A fitted model's guesses for known or invented materials (not simulated directly).

## K2Te (Fm-3m)
ML-r²SCAN and r²SCAN+rVV10 results
optical dielectric constant: 3.24

## non-crystalline Zr0.72Hf0.15Al0.13O1.935
ML-r²SCAN+rVV10 results
remark: a learned potential made the glass
gravimetric density: 5.91 g/cm^3

## GeHg2Te4 (I-4, No. 82)
ML-r²SCANh results
remark: without LO-TO splitting
maximum zone-center phonon frequency (no LO-TO splitting): 222 cm^-1

## As10Ba2Ge10Sr3 (P42mc, No. 105), Va_As center
ML-r²SCAN+rVV10 with HSE06 band edges results
remark: further charges may be stable
acceptor ionization energy (0/-1): 0.29 eV

## CsTlSiTe2S (C2/m)
ML-hybrid DFT (HSE06) results
estimated band gap Eg: 2.26 eV

## TlY3O6 (Cmcm)
ML-DFT (r2SCAN) results
bulk elastic modulus: 139 GPa

## SrY2Mg9 (R-3m)
ML-DFT (r2SCAN) results
ΔHf: -0.07 eV/atom

## Bi2CF2 (P-3m1), Al on C's site, in the growth that favours it most
ML-r²SCAN+rVV10 with HSE06 band edges results
remark: further charges may be stable
defect formation energy at mid-gap: 2.99 eV